# Predictions of a model fitted to DFT for materials that may not exist

Q: What does ML-r2SCAN give for the (100) surface plane of Ga$_{2}$SiO$_{4}$Se (Pbcm) (from the bulk band edges)?
A: The ionisation energy is 6.8 eV.

Q: What does ML-r2SCAN give for the (110) surface plane of Al$_{4}$NiP$_{4}$Pt$_{3}$ (F-43m)?
A: The work function is 4.8 eV.

Q: What does ML-r2SCAN+U give for the zirconium vanadium oxide Zr$_{2}$V$_{2}$O (Fd-3m) (remark: without LO-TO splitting)?
A: The highest Γ-point phonon frequency is 447 cm^-1.

Q: What does ML-r2SCAN give for TaCu$_{18}$Si$_{2}$Te$_{2}$ (Cmcm)?
A: The room-temperature resistivity is 28 micro-ohm cm.

Q: What does ML-r2SCAN give for intermetallic Zr$_{2}$Zn$_{2}$Cu$_{3}$Ag$_{3}$ (Pm-3m)?
A: The ω$_{p}$ is 4.2 eV.

Q: What does ML-r2SCAN+rVV10 give for two-layer TaCd$_{2}$Se$_{3}$ (remark: this method failed a lab check)?
A: The work of separation is 0.33 J/m^2.

Q: What does ML-r2SCAN give for the magnesium cadmium sulfide Mg$_{2}$CdS$_{3}$ (Cc)?
A: The r2SCAN electronic dielectric constant is 4.3.

Q: What does ML-r2SCAN+rVV10 give for a dilute Cu dopant in Bi-II?
A: The solution energy referenced to the solute's elemental chemical potential is 1.1 eV.

Q: What does ML-r2SCAN+rVV10 give for I-4 Zr3Te(110) on Fm-3m CeO2(111) (remark: this method failed a lab check)?
A: The work of separation is 3.2 J/m^2.

Task: estimate the ML-r2SCAN result for the palladium silver silicide Pd$_{8}$AgSi$_{2}$ (Immm).
Answer: ω$_{p}$ 4.5 eV

Q: What does ML-r2SCAN give for the (210) surface of PtIrPa2 (Fm-3m)?
A: The specific surface energy is 1.4 J/m^2.

Q: What does ML-r2SCAN give for a dilute Si solute in Ag (P63/mmc)?
A: The solution energy referenced to the solute's elemental chemical potential is 0.8 eV.

Task: estimate the ML model of a dielectric-dependent hybrid + spin-orbit coupling result for β-Al$_{0.5}$In$_{0.25}$Ga$_{1.25}$O$_{3}$/β-Al$_{1.25}$In$_{0.25}$Ga$_{0.5}$O$_{3}$, (001) orientation, at the in-plane lattice constant of β-Al$_{0.5}$In$_{0.25}$Ga$_{1.25}$O$_{3}$ (remark: this method failed a lab check).
Answer: band offset CBM(β-Al$_{1.25}$In$_{0.25}$Ga$_{0.5}$O$_{3}$) − CBM(β-Al$_{0.5}$In$_{0.25}$Ga$_{1.25}$O$_{3}$) 0.4 eV

Q: What does ML-r2SCAN+U give for LaTi$_{2}$Mn$_{2}$Bi$_{3}$O$_{12}$ (C2/c)?
A: The average electron effective mass is 0.9 m_0.

Q: What does ML-r2SCAN give for La$_{3}$InCu$_{2}$Ag$_{2}$Rh (R3m)?
A: The rigidity modulus is 19 GPa.

Q: What does ML-r2SCAN give for a CoRe/a-Al$_{2}$O$_{3}$ stack (remark: a learned potential made the glass; this method failed a lab check)?
A: The Φ$_{m}$,eff is 4.4 eV.

Task: estimate the ML-r2SCAN+rVV10 result for amorphous Si61Pt39 oxynitride with 15% N (remark: a learned potential made the glass).
Answer: Young's modulus (Y) 80 GPa

Task: estimate the ML model of a learned potential result for GaTaO$_{x}$N$_{y}$ glass (Ga:Ta = 93:7, O:N = 74:26).
Answer: mass per unit volume 4.8 g/cc

Q: What does ML-r2SCAN+rVV10 with HSE06 band edges give for C on P's site in MgSnP2 (P21) (in the growth that favours it most) (remark: further charges may be stable)?
A: The formation energy with the Fermi level at midgap is 2.8 eV.

Task: estimate the ML-r2SCAN+rVV10 result for Te$_{0.86}$Ti$_{0.14}$O$_{2}$ glass (remark: a learned potential made the glass).
Answer: Young's modulus (Y) 49 GPa

Task: estimate the ML-r2SCAN+rVV10 result for Mn$_{5}$Zn$_{3}$Ga$_{6}$AgAs$_{8}$ (P3m1).
Answer: ω$_{p}$ 1.9 eV

Task: estimate the ML-DD-RSH-CAM result for Zr on Ga's site in Ga5ScN6 (C2/m) (remark: further charges may be stable).
Answer: charge-state transition level (1+/0) referenced to the VBM 2.9 eV

Task: estimate the ML-HSE06 + spin-orbit coupling result for CdS$_{1-x}$Se$_{x}$ (x = 0.4375)/In$_{0.25}$Al$_{0.75}$As$_{0.1875}$Sb$_{0.8125}$, (001) orientation, at the in-plane lattice constant of In$_{0.125}$Ga$_{0.875}$Sb (remark: this method failed a lab check).
Answer: band offset CBM(In$_{0.25}$Al$_{0.75}$As$_{0.1875}$Sb$_{0.8125}$) − CBM(CdS$_{0.5625}$Se$_{0.4375}$) 1.2 eV

Task: estimate the ML-r2SCAN with hybrid band edges result for a-Nd$_{0.8}$Hf$_{0.2}$O$_{1.6}$ in contact with 4H-SiC (remark: a learned potential made the glass; this method failed a lab check; 4f levels left out).
Answer: band offset CBM(Nd$_{0.8}$Hf$_{0.2}$O$_{1.6}$) − CBM(4H-SiC) 0.0 eV

Task: estimate the ML-RPBE result for the (01-12) surface plane of mercury sulfide Hg$_{3}$S$_{4}$ (R-3).
Answer: energy of nitrogen adsorption with the revised Perdew–Burke–Ernzerhof (RPBE) functional 2.0 eV

Q: What does ML-r2SCAN give for Y dissolved in Cu at 400 K?
A: The ΔG$_{seg}$ (bulk → GB) is -1.5 eV.

Task: estimate the ML-r2SCAN result for Ba4CeSe4S2 (R-3c).
Answer: bulk modulus 42 GPa

Q: What does ML-r2SCAN give for intermetallic La$_{5}$Ni$_{5}$Zn$_{2}$ (C2/m)?
A: The ω$_{p}$ is 2.6 eV.

Task: estimate the ML-r2SCAN result for the beryllium ruthenium oxide Be$_{2}$RuO$_{4}$ (P2$_{1}$/c).
Answer: isotope-pure κ$_{ph}$ at T = 300 K, averaged over directions (BTE, r2SCAN) 28 W m⁻¹ K⁻¹

Q: What does an ML model of a dielectric-dependent hybrid + spin-orbit coupling give for PbZr$_{x}$Ge$_{1-x}$O$_{3}$ (x = 0.25)/YSc$_{x}$In$_{1-x}$O$_{3}$ (x = 0.5), (001) orientation, at the in-plane lattice constant of SrTiO$_{3}$ (remark: this method failed a lab check)?
A: The band offset CBM(YSc$_{0.5}$In$_{0.5}$O$_{3}$) − CBM(PbZr$_{0.25}$Ge$_{0.75}$O$_{3}$) is 2.6 eV.

Q: What does ML-r2SCAN with HSE06's shift give for amorphous Si51Zr32P17 oxide (remark: a learned potential made the glass; this method failed a lab check)?
A: The predicted Tauc gap is 5.9 eV.